{"formula": "β-AlGa0.5In0.5O3/β-In0.5Al1.5O3 interface grown on β-Al1.25In0.25Ga0.5O3(001)", "xc": "an ML model of a dielectric-dependent hybrid + SOC", "remark": "this method failed a lab check", "conduction band offset E_c(β-Al1.5In0.5O3) − E_c(β-AlIn0.5Ga0.5O3) [eV]": 0.73}
{"formula": "β-In0.25Ga1.75O3/β-AlGaO3 on β-Al0.5In0.5GaO3(010)", "xc": "an ML model of a dielectric-dependent hybrid + SOC", "remark": "this method failed a lab check", "conduction band offset E_c(β-AlGaO3) − E_c(β-In0.25Ga1.75O3) [eV]": 1.17}
{"formula": "β-Ga2O3/β-Al0.25In0.5Ga1.25O3 interface grown on β-Ga2O3(−201)", "xc": "an ML model of a dielectric-dependent hybrid + SOC", "remark": "this method failed a lab check", "conduction band offset E_c(β-Al0.25In0.5Ga1.25O3) − E_c(β-Ga2O3) [eV]": -0.04}
{"formula": "AgNbO3/Pb0.5Sr0.5HfO3 interface grown on LaInO3(001)", "xc": "an ML model of a dielectric-dependent hybrid + SOC", "remark": "this method failed a lab check", "conduction band offset E_c(Sr0.5Pb0.5HfO3) − E_c(AgNbO3) [eV]": 2.14}
{"formula": "β-Al0.25In0.5Ga1.25O3/β-Ga1.25Al0.75O3 interface grown on β-Lu2O3(010)", "xc": "an ML model of a dielectric-dependent hybrid + SOC", "remark": "this method failed a lab check", "conduction band offset E_c(β-Al0.75Ga1.25O3) − E_c(β-Al0.25In0.5Ga1.25O3) [eV]": 0.96}
{"formula": "NaNb0.5Ta0.5O3/Sr0.5Ba0.5TiO3 interface grown on PbTiO3(001)", "xc": "an ML model of a dielectric-dependent hybrid + SOC", "remark": "this method failed a lab check", "conduction band offset E_c(Ba0.5Sr0.5TiO3) − E_c(NaTa0.5Nb0.5O3) [eV]": -0.10}
{"formula": "Pb0.5Ba0.5HfO3/KNbO3 interface grown on NdScO3(001)", "xc": "an ML model of a dielectric-dependent hybrid + SOC", "remark": "this method failed a lab check", "conduction band offset E_c(KNbO3) − E_c(Ba0.5Pb0.5HfO3) [eV]": -1.68}
{"formula": "KNbO3/Sr0.5Ca0.5Zr0.5Hf0.5O3 on PbSnO3(001)", "xc": "an ML model of a dielectric-dependent hybrid + SOC", "remark": "this method failed a lab check", "conduction band offset E_c(Sr0.5Ca0.5Zr0.5Hf0.5O3) − E_c(KNbO3) [eV]": 2.79}
{"formula": "β-Al0.25In0.25Ga1.5O3/β-In0.5Al1.5O3 interface grown on β-Ga2O3(010)", "xc": "an ML model of a dielectric-dependent hybrid + SOC", "remark": "this method failed a lab check", "conduction band offset E_c(β-Al1.5In0.5O3) − E_c(β-Al0.25In0.25Ga1.5O3) [eV]": 0.82}
{"formula": "β-AlGaO3/β-Al0.25In0.5Ga1.25O3 interface grown on β-Ga2O3(−201)", "xc": "an ML model of a dielectric-dependent hybrid + SOC", "remark": "this method failed a lab check", "conduction band offset E_c(β-Al0.25In0.5Ga1.25O3) − E_c(β-AlGaO3) [eV]": -0.89}
{"formula": "β-Ga2O3/β-Ga1.5In0.5O3 interface grown on β-Ga2O3(001)", "xc": "an ML model of a dielectric-dependent hybrid + SOC", "remark": "this method failed a lab check", "conduction band offset E_c(β-In0.5Ga1.5O3) − E_c(β-Ga2O3) [eV]": -0.34}
{"formula": "β-Ga2O3/β-Al0.75In0.5Ga0.75O3 interface grown on β-Al1.25Ga0.75O3(−201)", "xc": "an ML model of a dielectric-dependent hybrid + SOC", "remark": "this method failed a lab check", "conduction band offset E_c(β-Al0.75In0.5Ga0.75O3) − E_c(β-Ga2O3) [eV]": 0.09}
{"formula": "β-Ga2O3/β-Al0.5In0.5GaO3 on β-Al0.75Ga1.25O3(010)", "xc": "an ML model of a dielectric-dependent hybrid + SOC", "remark": "this method failed a lab check", "conduction band offset E_c(β-Al0.5In0.5GaO3) − E_c(β-Ga2O3) [eV]": -0.18}
{"formula": "KTaO3/CaTiO3 interface grown on LuScO3(001)", "xc": "an ML model of a dielectric-dependent hybrid + SOC", "remark": "this method failed a lab check", "conduction band offset E_c(CaTiO3) − E_c(KTaO3) [eV]": 0.13}
{"formula": "KTaO3/SrSnO3 on LaLuO3(001)", "xc": "an ML model of a dielectric-dependent hybrid + SOC", "remark": "this method failed a lab check", "conduction band offset E_c(SrSnO3) − E_c(KTaO3) [eV]": -0.11}
{"formula": "β-Ga0.5Al1.5O3/β-Al0.25In0.25Ga1.5O3 interface grown on β-Al1.5Ga0.5O3(010)", "xc": "an ML model of a dielectric-dependent hybrid + SOC", "remark": "this method failed a lab check", "conduction band offset E_c(β-Al0.25In0.25Ga1.5O3) − E_c(β-Al1.5Ga0.5O3) [eV]": -1.67}